Output of a DFT surrogate for known or invented materials.

ML-r2SCAN predicts that trigonal FeIr₄Si [No. 164] has a plasma frequency of 5.24 eV. ML-r2SCAN predicts that monoclinic Sc₂Cu₃Al₃ [No. 6] has a plasma frequency of 3.82 eV. ML-r2SCAN gives Sc5Al2 [C2/m] a plasma frequency of 1.91 eV. ML-r2SCAN+rVV10 predicts that tetragonal Sr₂RhPd₃Bi₄ [No. 115] has a plasma frequency of 4.00 eV. ML-r2SCAN predicts that hexagonal molybdenum monocarbide (MoC) [No. 187] has a plasma frequency of 4.29 eV. ML-r2SCAN gives orthorhombic Zr₃Ti₂ZnCu₅Ge₁₀ [No. 59] a plasma frequency of 2.94 eV. ML-r2SCAN gives monoclinic La₃Au₇Ga₄ [No. 12] a plasma frequency of 3.36 eV. ML-r2SCAN predicts that tetragonal Ti₅Pt₄Mn [No. 123] has a plasma frequency of 4.17 eV. ML-r2SCAN predicts that YSi2Ni4Ge2As4Rh2 [P31m] has a plasma frequency of 3.86 eV. ML-r2SCAN gives Mn2InCu2Ni6W [C222] a plasma frequency of 3.01 eV. ML-r2SCAN gives triclinic ThPtSi [No. 1] a plasma frequency of 1.54 eV. ML-r2SCAN+U predicts that orthorhombic Ca₂MnCoO₅ [No. 46] has a plasma frequency of 1.29 eV. ML-r2SCAN predicts that tetragonal Mg₅Sc₂TaTiCo₅Ni₂ [No. 82] has a plasma frequency of 2.33 eV. ML-r2SCAN predicts that orthorhombic BaTi₃In [No. 74] has a plasma frequency of 1.70 eV. ML-r2SCAN, from the Fermi surface gives TcSi6 [Cmcm] a mean plasma frequency of 3.14 eV. ML-r2SCAN predicts that tetragonal LaNiPdIn₂ [No. 119] has a plasma frequency of 4.74 eV. ML-r2SCAN gives orthorhombic La₂NiCu [No. 38] a plasma frequency of 4.07 eV. ML-r2SCAN predicts that cubic MgSc₂MnSn₂Ru₃ [No. 200] has a plasma frequency of 2.21 eV. ML-r2SCAN predicts that orthorhombic Sr₂Cd₅Ni₄Bi₆ [No. 38] has a plasma frequency of 2.76 eV. ML-r2SCAN predicts that Mg2InGa8 [I4mm] has a plasma frequency of 7.10 eV. ML-r2SCAN gives trigonal NiGeAs₂Pd₃Pb [No. 156] a plasma frequency of 4.98 eV. ML-r2SCAN gives tetragonal Y₃Al₂ [No. 127] a plasma frequency of 2.42 eV. ML-r2SCAN predicts that orthorhombic Sc₄RhPd₂ [No. 65] has a plasma frequency of 3.80 eV. ML-r2SCAN gives orthorhombic SrPd₁₄Ga [No. 38] a plasma frequency of 3.12 eV. ML-r2SCAN gives monoclinic K₆InO₃ [No. 12] a plasma frequency of 1.91 eV. ML-r2SCAN gives tetragonal Sc₂Pd₂Sn [No. 113] a plasma frequency of 2.94 eV. ML-r2SCAN predicts that Sr8As7PPd16 [Fm-3m] has a plasma frequency of 2.64 eV. ML-r2SCAN gives orthorhombic Bi₄S₂F [No. 63] a plasma frequency of 3.22 eV. ML-r2SCAN gives monoclinic ZrMn₃P₂ [No. 12] a plasma frequency of 1.79 eV. ML-r2SCAN gives orthorhombic LaOs₂Hf₂ [No. 70] a plasma frequency of 2.77 eV. ML-r2SCAN gives hexagonal ScMgIr [No. 189] a plasma frequency of 3.10 eV. ML-r2SCAN gives hexagonal NaYbNiPS₃ [No. 187] a plasma frequency of 1.40 eV.